Machine-learning estimates, not calculations

Within surrogate HSE06, the As_O substitutional defect and the W_Ga substitutional defect on neighbouring sites in InGaZnO4 (space group P2/m) (an ordered alloy) (remark: shallow levels aren't counted) is found to have a transition level below conduction band (+8/+6) of 2.71 eV.

Within ML-estimated HSE06, the first-neighbour pair formed by a vacant Ga site and Li on the Ga sublattice in monoclinic Ga2O3 (remark: shallow levels aren't counted) is found to have a charge transition level (-1/-2) below the conduction band minimum of 2.12 eV.

The Zn_Zr-Fe_i pair in HfZrO4 (space group Pc) (an ordered alloy) was studied in ML-HSE06 (remark: shallow levels aren't counted), where its +2/+1 thermodynamic level below the CBM equals 4.27 eV.

F substituting for Si paired with substitutional In on the Si sublattice in 3C-SiC (space group F-43m) was studied in estimated HSE06 (remark: shallow levels aren't counted), where its transition level below conduction band (+2/+1) equals 1.53 eV.

Al on Zr's site next to Li on Zr's site in monoclinic ZrO2 was studied in estimated HSE06 (remark: shallow levels aren't counted), where its charge transition level (-2/-4) below the conduction band minimum equals 3.03 eV.

Within estimated HSE06, one O atom in place of a host Ge atom paired with Ta substituting for Ge at nearest-neighbour distance in zinc-blende SiGe (space group F-43m) (an ordered alloy) (remark: shallow levels aren't counted) is found to have a +1/-1 transition level relative to the CBM (downward) of 0.34 eV.

Within ML-HSE06, the first-neighbour pair formed by F occupying one S site and C on the Mo sublattice in molybdenite (MoS2) (space group P63/mmc) (remark: shallow levels aren't counted) is found to have a 0/-1 level below the conduction band minimum of 0.89 eV.

Within ML-HSE06, a single Cd atom replacing Al as a nearest neighbour of the Al vacancy in α-Al2O3 (remark: shallow levels aren't counted) is found to have a +2/+1 level below the conduction band minimum of 7.74 eV.